Neural-network predictions for materials that may not exist (not first-principles results)

ML-r²SCAN run on Au₂Ni₅F₁₁ (space group P321, no. 150) finished: ħω_p (max) = 1.66 eV
ML-r²SCAN run on AgRhSr₂N (space group P4/mmm, no. 123) finished: hyperbolic spectral bandwidth Δ(ħω) = 0.220 eV
ML-r²SCAN run on GaAg₃SrSe₄ (space group Pca2₁, no. 29), evaluated at temperature T = 300 K finished: percentage contribution of tunneling to thermal conductivity = 48.9
ML-r²SCAN run on BeNi₂Mn₃Ge₃ (space group P6₃/mcm, no. 193) finished: DOS at the Fermi level = 0.356 per eV per atom
ML-r²SCAN shifted to the HSE06 gap run on CaTaSbO6 (space group P-31c) finished: n(E ⊥ c) at 589 nm = 1.99
ML-r²SCAN+rVV10 run on Sn(100) bonded to WSi₂(001) finished: separation between the metal and substrate slabs = 2.34 Å
ML-r²SCAN shifted to the HSE06 gap run on BaGeF₆ (space group R3̄, no. 148) finished: n(E ⊥ c) at 589 nm = 1.50
ML-r²SCAN run on SrSi₄Ni₂IrAu₄ (space group P1, no. 1) finished: R at λ = 450 nm = 48.7 %